Machine-learning estimates, not calculations

## hexagonal boron nitride, Ga–Ag complex (Ga(B)–Ag(B))
ML-hybrid DFT (HSE06) results
Eb (Ag(B) (q = -2) + Ga(B) (q = 0) ⇌ (Ag(B)–Ga(B)) (q = -2), isolated defects minus complex): 0.12 eV

## 2H-WS2 [P63/mmc], Ba on W's site next to interstitial Be
surrogate hybrid DFT (HSE06) results
Eb (Fermi energy at mid-gap, isolated defects minus complex): 2.25 eV

## rutile TiO2 [P42/mnm], Ni on Ti's site next to Zr on Ti's site
ML-hybrid DFT (HSE06) results
Eb (Ni(Ti) (q = -2) + Zr(Ti) (q = 0) ⇌ (Ni(Ti)–Zr(Ti)) (q = -2), isolated defects minus complex): -0.07 eV

## C-type yttrium oxide, S–Hf complex (S(O)–Hf(Y))
surrogate hybrid DFT (HSE06) results
Eb (Hf(Y) (q = 0) + S(O) (q = 0) ⇌ (Hf(Y)–S(O)) (q = 0), isolated defects minus complex): 0.56 eV